Values estimated by a neural network (not simulated directly)

Calculations on the cubic Cu3VS4(110)/tetragonal CuGaS2(101) interface with ML-r²SCAN+rVV10 with HSE06 band edges yield a VBM of Cu3VS4 relative to CuGaS2 of 0.05 eV. Calculations on amorphous Ga26In10Se64 with ML-r²SCAN+rVV10 (remark: a learned potential made the glass) yield a mass density ρ_m of 4.89 g/cm³.